All values below are estimates from a machine-learned model of what the named method would give, not calculations or measurements. Some random noise has been added.

Using ML-r2SCAN, we find that the relaxed interfacial work of separation for the La(001)/B-ended TiB2(0001) (aluminium diboride structure) interface with 1.14 ML of Al (remark: not checked against measurements) is 3.2 J/m2.
Question: For Al3Sc(111) bonded to B-ended VB2(0001) (aluminium diboride structure) with 4.3 atoms of H per square nanometre in between (remark: not checked against measurements), what is the relaxed work of adhesion in ML-r2SCAN? Answer: 2.2 J/m².
Estimated relaxed work of separation for an overlayer of Cu(111) on BaO-ended cubic perovskite-type BaZrO3(001) with Cl impurities at 1.1e15 cm⁻² at the buried interface (remark: not checked against measurements) (ML-r2SCAN): 0.9 J/m².
System: the Au(111)/TiN(110) (rock salt structure) interface with 1.1e15 F atoms per square centimetre (remark: not checked against measurements); functional: ML-r2SCAN; interfacial work of separation: 0.06 J/m2.
Result for W(110) deposited over 0.58 ML of S on CaZrO3(001) (orthorhombic perovskite structure) (remark: not checked against measurements), ML-r2SCAN level, work of separation (relaxed, with the impurity staying on whichever surface gives the lower energy): about 0.1 J/m2.
Density functional theory with ML-r2SCAN puts the interfacial work of separation for the CuPd(110)-on-La2SiO5(-101) (X1 oxyorthosilicate structure) interface carrying F impurities at 8.3e14 cm⁻² (remark: not checked against measurements) at about 1.3 J/m².
